Estimated by a model fitted to DFT

compound, theory, remark, work of separation W_sep [J/m^2]
Mo3Si(100)/MgCu2(100) interface, surrogate r²SCAN+rVV10, -, 3.8
P63/m Nb3Te4(10-10) on Fm-3m CaO(100), surrogate r²SCAN+rVV10, this method failed a lab check: work of separation, 0.9
Ni(001)/ThO2(110), surrogate r²SCAN+rVV10, this method failed a lab check: a work of adhesion's change between two substrates, 1.5
Pm-3m ZrIr3(100) on P42/mnm MnO2(100), surrogate r²SCAN+rVV10, this method failed a lab check: work of separation, 3.2
B6P(01-12)/Mg2GeO4(111) interface, surrogate r²SCAN+rVV10, -, 3.5
HfC(100)/Re(0001) interface, surrogate r²SCAN+rVV10, -, 3.7
Cs2GeF6(110)/Cu2O(110) interface, surrogate r²SCAN+rVV10, -, 0.4
ScTaO4(110)/c-BN(110) interface, surrogate r²SCAN+rVV10, -, 1.7
C2/m TaAs2(10-1) on P-31c Ti6O(0001), surrogate r²SCAN+rVV10, -, 3.3
C2/m TiO(201) on P-3m1 CaMg2As2(10-11), surrogate r²SCAN+rVV10, this method failed a lab check: work of separation, 1.5
YB4(100)/V(100) interface, surrogate r²SCAN+rVV10, -, 3.2
P63/mmc Hf2S(0001) on F-43m ZnSe(100), surrogate r²SCAN+rVV10, this method failed a lab check: work of separation, 2.4
CrO2(100)/SrAgP(10-12) interface, surrogate r²SCAN+rVV10, this method failed a lab check: work of separation, 1.8
NbTe2(20-1)/CeO2(111) interface, surrogate r²SCAN+rVV10, this method failed a lab check: work of separation, 0.5
Hf3Si2(100)/RbHoO2(10-14) interface, surrogate r²SCAN+rVV10, this method failed a lab check: work of separation, 1.8
ScAl3(110)/ThSe(100) interface, surrogate r²SCAN+rVV10, -, 1.5